Machine-learning estimates, not calculations

Compound	Symmetry	Case	Theory	Migration barrier [eV]
YOF	R-3m	Fe migration by the vacancy mechanism, rhombohedral, on Y's site, paired with a vacancy of Y, charge -4	ML-estimated HSE06 hybrid DFT	2.76
HfO2	P21/c	Al migration by the interstitial mechanism, monoclinic, charge +1	ML-estimated r2SCAN meta-GGA	2.67
monoclinic ZrO2	-	migration of the As interstitial, q=+1	surrogate r2SCAN meta-GGA	2.69
InP	F-43m	He migration by the interstitial mechanism, zinc-blende, charge 0	estimated r2SCAN meta-GGA	0.78
bixbyite Y2O3	-	migration of the vanadium interstitial, q=0	ML-r2SCAN meta-GGA	1.69
bulk 2H-WSe2	-	migration of the Au interstitial, q=+1	estimated HSE06 hybrid DFT	0.76
rock-salt TiC	-	V_Ti-mediated Ge_Ti diffusion	ML-estimated r2SCAN meta-GGA	4.76
SiC	P63mc	W migration by the vacancy mechanism, 4H, on C's site, paired with a vacancy of C, charge -2	estimated r2SCAN meta-GGA	4.14
rutile SnO2	-	migration of the Fe interstitial, q=+1	ML-HSE06 hybrid DFT	0.22
ZnSe	F-43m	C migration by the interstitial mechanism, zinc-blende, charge 0	ML-HSE06 hybrid DFT	1.14
cuprite Cu2O	-	migration of the Ca interstitial, q=+2	ML-r2SCAN meta-GGA	0.3
wurtzite BeO	-	V_O-mediated S_O diffusion, q=+2	ML-HSE06 hybrid DFT	2.78
zinc-blende BN	-	migration of the Ba interstitial, q=+2	ML-r2SCAN meta-GGA	2.45
GaSb	F-43m	Co migration by the interstitial mechanism, zinc-blende, charge +2	ML-r2SCAN meta-GGA	0.45
Si	Fd-3m	Cr migration by the vacancy mechanism, diamond-cubic, on Si's site, paired with a vacancy of Si, charge +1	ML-r2SCAN meta-GGA	1.59
β-Si3N4	-	V_N-mediated Te_N diffusion, q=0	estimated r2SCAN meta-GGA	5.14